Within ML-DFT-r2SCAN, Ti₂W₂C₁₀S₇ [P-1] is found to have an αV/3 at 300 K of 7.0 10⁻⁶/K.

Within ML-r2SCAN with HSE06 band edges, the oxygen vacancy in Co₂Si₂O₇ [C2/c] (in the growth regime where the defect forms most readily) (remark: further charges may be stable) is found to have a defect formation energy at mid-gap of 1.25 eV.

Within an ML model of a learned potential, glassy Ga₂₉As₁₂Se₃₃S₂₆ is found to have a ρ_mass of 4.00 g/cm3.

the BaNi–amorphous HfO₂ interface was studied in ML-DFT-r2SCAN (remark: a learned potential made the glass), where its rigid work of separation equals 2.15 J/m².

LaSb4CrGe6Se15 [P3] was studied in ML-DFT-HSE06, where its predicted band-gap energy equals 1.39 eV.

The (100) facet of SrGa₂As₂ [P2₁/c] (from the bulk band edges) was studied in ML-r2SCAN+rVV10, where its IP equals 3.59 eV.

Within ML-r2SCAN+rVV10, glassy Si₀.₇₈Ca₀.₂₂O₀.₈₉N₀.₅₉₃ (remark: a learned potential made the glass) is found to have a mass density ρm of 2.76 g/cm3.

Within ML-r2SCAN+rVV10 with HSE06 band edges, germanium replacing selenium in NaBaBSe₃ [C2/m] (remark: further charges may be stable) is found to have an ε(0/-) − Ev of 1.81 eV.